ML estimates for known or invented materials (not simulated directly)

Task: estimate the ML-r²SCAN+rVV10 result for tetragonal AgInS₂ (110) covered by hexagonal Ba₄Ta₂O₉ (101̄0) (remark: this method failed a lab check).
Answer: separation work 0.75 J/m^2

Task: estimate the ML-r²SCAN+rVV10 result for monoclinic Mg₃P₂O₈ (011) covered by orthorhombic GdAlO₃ (001) (remark: this method failed a lab check).
Answer: separation work 1.31 J/m^2

Q: What does ML-r²SCAN+rVV10 give for rhombohedral TlErS₂ (0001) covered by cubic Ge (110) (remark: this method failed a lab check)?
A: The separation work is 0.37 J/m^2.

Task: estimate the ML-r²SCAN+rVV10 result for orthorhombic Ca₂SnO₄ (010) covered by cubic YSb (100) (remark: this method failed a lab check).
Answer: separation work 1.58 J/m^2

Task: estimate the ML-r²SCAN+rVV10 result for rhombohedral HgIn (112̄0) covered by cubic NbRh₃ (100) (remark: this method failed a lab check).
Answer: separation work 3.23 J/m^2

Task: estimate the ML-r²SCAN+rVV10 result for cubic KI (110) covered by cubic LaN (100) (remark: this method failed a lab check).
Answer: separation work 0.28 J/m^2

Task: estimate the ML-r²SCAN+rVV10 result for hexagonal WC (101̄0) covered by cubic Bi₂Ir₂O₇ (110) (remark: this method failed a lab check).
Answer: separation work 2.07 J/m^2

Task: estimate the ML-r²SCAN+rVV10 result for cubic NdSe (100) covered by orthorhombic Fe₃Al₂Si₄ (010) (remark: this method failed a lab check).
Answer: separation work 1.87 J/m^2

Task: estimate the ML-r²SCAN+rVV10 result for rhombohedral TeO₃ (123̄2) covered by rhombohedral Ni₃Se₂ (101̄1) (remark: this method failed a lab check).
Answer: separation work 1.72 J/m^2

Task: estimate the ML-r²SCAN+rVV10 result for rhombohedral Bi₄Se₃ (0001) covered by orthorhombic ZrSi₂ (010) (remark: this method failed a lab check).
Answer: separation work 1.61 J/m^2

Q: What does ML-r²SCAN+rVV10 give for monoclinic Cu₂SiS₃ (010) covered by cubic AuZn (100) (remark: this method failed a lab check)?
A: The separation work is 1.30 J/m^2.

Q: What does ML-r²SCAN+rVV10 give for cubic ZnS (110) covered by cubic Th (111) (remark: this method failed a lab check)?
A: The separation work is 1.91 J/m^2.

Task: estimate the ML-r²SCAN+rVV10 result for P63/mmc Ho(0001) on Pm-3m SrSnO3(110), fit 2 (remark: this method failed a lab check).
Answer: separation work 4.66 J/m^2

Q: What does ML-r²SCAN+rVV10 give for F-43m InSb(110) on P63/mmc BaNiO3(10-10) (remark: this method failed a lab check)?
A: The separation work is 0.41 J/m^2.

Q: What does ML-r²SCAN+rVV10 give for cubic KTaO₃ (110) covered by rhombohedral AlF₃ (112̄0) (remark: this method failed a lab check)?
A: The separation work is 1.85 J/m^2.

Q: What does ML-r²SCAN+rVV10 give for tetragonal Ir₃Si (110) covered by rhombohedral RbSmO₂ (101̄4) (remark: this method failed a lab check)?
A: The separation work is 1.87 J/m^2.

Q: What does ML-r²SCAN+rVV10 give for monoclinic HfZrO₄ (001) [ferroelectric hafnia (100)] covered by cubic K (100) (remark: this method failed a lab check)?
A: The separation work is 0.61 J/m^2.

Q: What does ML-r²SCAN+rVV10 give for cubic CaO (100) covered by rhombohedral MoB₂ (101̄4) (remark: this method failed a lab check)?
A: The separation work is 1.12 J/m^2.

Q: What does ML-r²SCAN+rVV10 give for cubic KI (100) covered by cubic Mo (110) (remark: this method failed a lab check)?
A: The separation work is 0.60 J/m^2.

Task: estimate the ML-r²SCAN+rVV10 result for SiC (111)B [F4̄3m] covered by rhombohedral RbSmO₂ (0001), coincidence cell 2 (remark: this method failed a lab check).
Answer: separation work 0.55 J/m^2

Q: What does ML-r²SCAN+rVV10 give for cubic PbTe (110) covered by rhombohedral GeSb₂Te₄ (0001) (remark: this method failed a lab check)?
A: The separation work is 0.36 J/m^2.

Task: estimate the ML-r²SCAN+rVV10 result for hexagonal InGaO₃ (0001) covered by cubic ZrRu (111) (remark: this method failed a lab check).
Answer: separation work 3.05 J/m^2

Task: estimate the ML-r²SCAN+rVV10 result for monoclinic HgCdO₂ (100) covered by trigonal Ta₂C (011̄1) (remark: this method failed a lab check).
Answer: separation work 3.49 J/m^2

Q: What does ML-r²SCAN+rVV10 give for cubic RbBr (100) covered by tetragonal WB (001) (remark: this method failed a lab check)?
A: The separation work is 0.44 J/m^2.

Q: What does ML-r²SCAN+rVV10 give for rhombohedral RbSmSe₂ (101̄4) covered by orthorhombic V₂B₃ (010) (remark: this method failed a lab check)?
A: The separation work is 1.36 J/m^2.

Q: What does ML-r²SCAN+rVV10 give for tetragonal Ti₂N (111) covered by cubic CuBr (110) (remark: this method failed a lab check)?
A: The separation work is 2.25 J/m^2.

Task: estimate the ML-r²SCAN+rVV10 result for cubic K₃OI (110) covered by cubic IrAs₃ (100), coincidence cell 2 (remark: this method failed a lab check).
Answer: separation work 0.74 J/m^2

Q: What does ML-r²SCAN+rVV10 give for tetragonal CrO₂ (100) covered by cubic SrTe (100) (remark: this method failed a lab check)?
A: The separation work is 0.97 J/m^2.

Task: estimate the ML-r²SCAN+rVV10 result for tetragonal Cu₂CdSnTe₄ (101) covered by tetragonal InGaAs₂ (100) [zincblende (110)] (remark: this method failed a lab check).
Answer: separation work 0.73 J/m^2

Q: What does ML-r²SCAN+rVV10 give for hexagonal La (0001) covered by cubic InTe (111), coincidence cell 2 (remark: this method failed a lab check)?
A: The separation work is 2.24 J/m^2.

Q: What does ML-r²SCAN+rVV10 give for cubic HfN (100) covered by tetragonal Bi₂OS₂ (001) (remark: this method failed a lab check)?
A: The separation work is 1.62 J/m^2.

Q: What does ML-r²SCAN+rVV10 give for monoclinic CaGa₄O₇ (110) covered by cubic Li₃Sb (110) (remark: this method failed a lab check)?
A: The separation work is 1.68 J/m^2.